Rough figures, taken from calculations and perturbed at random

approximate DFT-HSE06 gives a vacancy of Hf next to interstitial H in HfO2 (Pca21) (remark: the host may rearrange around v_Hf–H_i(0)) an Ec − ε(0/−1) of 4.55 eV.